Estimated by a model fitted to DFT

Compound & System & Theory & Result \\
\hline
monoclinic ZrO2 & Cu_i–Cr_i complex & surrogate HSE06 & complex binding energy (positive means attraction) for (Cr_i-Cu_i)⁴⁺ formed from Cr_i²⁺ + Cu_i²⁺ -0.43 eV \\
4H-SiC & V_C–P_C complex & ML-estimated HSE06 & complex binding energy (positive means attraction) for (P_C-V_C)⁰ formed from P_C⁺ + V_C⁻ 1.39 eV \\
monoclinic HfO2 & Si_Hf–K_Hf complex & ML-predicted HSE06 & complex binding energy (positive means attraction) for (K_Hf-Si_Hf)³⁻ formed from K_Hf³⁻ + Si_Hf⁰ 1.42 eV \\
AlN & C_N–As_N complex & surrogate HSE06 & complex binding energy (positive means attraction) for p-type limit, E_F = E_v 0.57 eV \\